Throughout this document, values are a machine-learned model's estimates of what the named functional would produce, not calculations or measurements. Some random noise has been added.

The table lists the ML-predicted r2SCAN+rVV10 separation energy per unit area (after relaxation, impurity kept on the side that minimizes the energy) for an interface holding C at 0.29 monolayer coverage between Ru(0001) and β-silicon nitride-type Si3N4(10-10) (remark: this method failed its lab check) as 2.6 J/m².
Within the ML-predicted r2SCAN+rVV10 approximation, the interfacial work of separation for the K(110)/B-ended Ta2B(001) (CuAl2 structure) stack with 4.5e14 S atoms per square centimetre between the layers (remark: this method has passed no lab check, and failed one on pairs that react) takes the value 1.3 J/m².
For a system consisting of an overlayer of In(101) on LiF(110) (rock salt structure) with 3.0 atoms/nm² of F at the buried interface (remark: not checked against measurements), the ML-predicted r2SCAN impurity-modified work of separation is about 0.5 J/m².
ML-predicted r2SCAN+rVV10 impurity-modified work of separation for V(110) bonded to Zr-ended Zr2SnC(0001) (211 MAX structure) with 5.1e14 atoms/cm² of Mn in between (remark: this method has passed no lab check, and failed one on pairs that react): about 4.12 J/m2.
Question: For an overlayer of Os(0001) on fluorite-type CaF2(111) with Si at a dose of 5.6e14 cm^-2 at the buried interface (remark: not checked against measurements), what is the relaxed interfacial work of separation in ML-predicted r2SCAN? Answer: 0.1 J/m².
Our ML-predicted r2SCAN+rVV10 estimate of the relaxed interfacial work of separation for In(101) bonded to rock salt-type HfC(001) with N at a coverage of 0.83 ML in between (remark: this method has passed no lab check, and failed one on pairs that react) is 1.3 J/m².
The short answer is that the ML-predicted r2SCAN+rVV10 relaxed separation work for a layer of Cu(001) on a substrate of V-ended 211 MAX-type V2AlC(0001) with F at an areal density of 13.9 nm^-2 sandwiched between them (remark: this method has passed no lab check, and failed one on pairs that react) is 0.5 J/m2.
The entry for W(110) on ZrO2(110) (polar orthorhombic hafnia structure) with 0.86 ML of F trapped beneath the film (remark: not checked against measurements) records the ML-predicted r2SCAN relaxed separation work as about 1.1 J/m2.
The relaxed work of adhesion obtained with ML-predicted r2SCAN+rVV10 for NiAl(110) bonded to Ti2N(110) (anti-rutile structure) with 0.67 ML of N in between (remark: this method has passed no lab check, and failed one on pairs that react) is about 2.15 J/m2.
